Estimated by a model fitted to DFT

- WC (10-10) [P-6m2] on top of ZnSe2 (100) [Pa-3]: estimated r2SCAN+rVV10 (remark: this method failed a lab check: work of separation) W_sep 1.17 J/m²
- PbF2 (111) [Fm-3m] on top of KCuO2 (010) [Cmcm]: estimated r2SCAN+rVV10 W_sep 0.21 J/m²
- CaZn2As2 (10-11) [P-3m1] on top of Se (10-10) [P3_121]: estimated r2SCAN+rVV10 W_sep 0.48 J/m²
- TaSi2 (0001) [P6_422] on top of Ti2GaC (0001) [P6_3/mmc]: estimated r2SCAN+rVV10 W_sep 4.89 J/m²
- I41/amd YSi2(001) on P4/mmm TaRu(111): estimated r2SCAN+rVV10 W_sep 4.51 J/m²
- Fm-3m Cu(100) on Pbca ZnSb(010): estimated r2SCAN+rVV10 (remark: this method failed a lab check: work of separation) W_sep 1.78 J/m²
- Hf5Te4 (110) [I4/m] on top of NaInS2 (10-14) [R-3m]: estimated r2SCAN+rVV10 (remark: this method failed a lab check: work of separation) W_sep 0.95 J/m²
- Cu3Au (111)/B-ended aluminium diboride-type VB2 (0001): estimated r2SCAN+rVV10 (remark: this method has passed no lab check, and failed one on pairs that react) W_sep 3.17 J/m²
- TiAl (110) [P4/mmm] on top of RbLuO2 (0001) [R-3m]: estimated r2SCAN+rVV10 (remark: this method failed a lab check: work of separation) W_sep 0.44 J/m²
- NaScO2 (10-14) [R-3m] on top of TaRuSb (110) [F-43m]: estimated r2SCAN+rVV10 W_sep 1.05 J/m²
- Ta2N (10-10) [P-31m] on top of Ru (10-10) [P6_3/mmc]: estimated r2SCAN+rVV10 W_sep 4.96 J/m²
- Pd7Se4 (110) [P2_12_12] on top of Ru5Si3 (010) [Pbam]: estimated r2SCAN+rVV10 W_sep 3.15 J/m²
- YB12 (110) [Fm-3m] on top of HfIr3 (110) [Pm-3m]: estimated r2SCAN+rVV10 W_sep 5.27 J/m²
- TiN (001)/rutile-type IrO2 (110): estimated r2SCAN+rVV10 (remark: this method has passed no lab check, and failed one on pairs that react) W_sep 3.13 J/m²
- Ru (10-10) [P6_3/mmc] on top of LaSeF (10-10) [P6_3/mmc]: estimated r2SCAN+rVV10 (remark: this method failed a lab check: work of separation) W_sep 0.83 J/m²
- Ag (111) [Fm-3m] on top of PrOBr (001) [P4/nmm]: estimated r2SCAN+rVV10 (remark: this method failed a lab check: work of separation) W_sep 0.38 J/m²